Tl in Ru at 400 K | ML-r²SCAN | grain boundary segregation free energy: -0.99 eV
Fr2Rb3KTa2O8 (space group R3) | ML-PBE0 (remark: without LO-TO splitting) | maximum zone-center phonon frequency (no LO-TO splitting): 856 cm⁻¹
Ca2Co4Sn3P (space group P4mm) | ML-r²SCAN | predicted energy band gap: 0.00 eV
Mg2Be8Se7S3 (space group P1) | ML-G0W0 with spin-orbit coupling | predicted energy band gap: 4.64 eV
Na2Sr2UO2S4 (space group Cmce), neutral Na vacancy, Na-rich | ML-r²SCAN | formation enthalpy: 3.40 eV
HfRh on top of BeTe(110) | ML-r²SCAN | interfacial energy σ: 0.39 J/m2
BaF2 (space group Fm-3m), substitutional Cl impurity at the F site | ML-r²SCAN with HSE06 band edges (remark: further charges may be stable) | (0/−) level relative to the valence band maximum: 8.15 eV
Sr2CrTaO6 (space group C2/m), Cr and Ta on each other's sites, charge: 0 | ML-r²SCAN+U | energy cost of swapping two nearby atoms: 0.83 eV
GaSnF7 (space group R-3), neutral Sn vacancy defect, μ_Sn at the Sn-rich limit | ML-r²SCAN+U | formation enthalpy: 15.45 eV
CsSc2TaO6 (space group R-3), neutral O vacancy, O-rich | ML-r²SCAN | formation enthalpy: 6.63 eV
cubic YH2(111)/cubic Rb2PbCl6(111) Schottky contact | ML-r²SCAN+rVV10 with HSE06 band edges (remark: this method failed a lab check) | φBn: -0.35 eV
ZnSnTeO6 (space group Cc) | ML-r²SCAN (remark: without LO-TO splitting) | maximum zone-center phonon frequency (no LO-TO splitting): 767 cm⁻¹
RhGa (space group Fm-3m), neutral Ga vacancy defect, μ_Ga at the Ga-rich limit | ML-r²SCAN | formation enthalpy: 0.74 eV
BaPbTi2O6 (space group Amm2) | ML-r²SCAN | modulus of rigidity: 52 GPa
CdSrLaBiO6(110) surface (space group P-1) | ML-r²SCAN | E_surf: 1.01 J/m2
NiIn2 (space group Fm-3m) | ML-r²SCAN | plasma frequency: 7.61 eV